# Estimates from a network trained on simulations (not first-principles results)

ML-r2SCAN meta-GGA run on trigonal Ba-Zn-Ag-Au compound Ba2Zn5Ag3Au2 [P-31m, #162] finished: shear modulus = 14.8 GPa